Rough figures, taken from calculations and perturbed at random.

The entry for B in place of Ge or Si at the interface of Si0.5Ge0.5 on Ge(001) (1.55×10¹⁴ per cm²) (remark: the alloy is an ordered stand-in) records the approximate DFT-HSE06 partition energy (inside Si0.5Ge0.5 less inside Ge) as about 0.12 eV.
Within the approximate r2SCAN+rVV10 with HSE06 band edges approximation, the conduction offset (film less substrate) for Cm InGa3N4(010) [wurtzite (11-20)] on P63mc InN(10-10) takes the value about 1.26 eV.
The value we adopt for the approximate DFT-r2SCAN segregation energy (from the interior of Si) of F as an interstitial at the interface of Si on Si0.75Ge0.25(001) (0.83×10¹⁴ per cm²) (remark: the alloy is an ordered stand-in) is about -0.01 eV.
The entry for the Be–vacancy complex (Be_{Ga}–V_{O}) in beta-Ga2O3 records the approximate DFT-HSE06 binding energy (positive if they attract) (between neutral defects) as 2.3 eV.
If approximate DFT-r2SCAN is used for silicon in molybdenum at 600 K, the resulting segregation energy at the deepest site is -1.3 eV.
The entry for a Σ7(123) grain boundary in Ir with substitutional Cl at the tight site records the approximate HSE06 (Ansatz, on a learned potential's structure, coarse mesh) segregation energy per defect as -1.9 eV.
The approximate r2SCAN (VASP, relaxed) result for the segregation energy from the bulk of P_Si in the film at the a-Ti0.33Si0.67/Si interface (sample 1, site 12, neighbors: 4 Ti, 4 Si) is -0.90 eV.
Q: What is the approximate r2SCAN+rVV10 with HSE06 band edges electron barrier from the lower sheet into the upper for a PtSeS/SnS heterobilayer? A: about -1.37 eV.
Estimated segregation energy per defect for a Σ11(113) rhodium grain boundary containing an interstitial oxygen impurity at site 1 (approximate r2SCAN (VASP, on a learned potential's structure, cutoff ev: 450, grain ang: 14, mesh ang: 32, relaxed ang: 9, semicore: True)): -1.3 eV.
